# ML estimates

| crystal | space group | functional | plasma frequency [eV] |
|---|---|---|---|
| Sr2CoRhSi2 | P-4m2, No. 115 | ML-r²SCAN | 2.9 |
| Ag3Bi2Sb4P3 | Pmmm, No. 47 | ML-r2SCAN+rVV10 | 5.1 |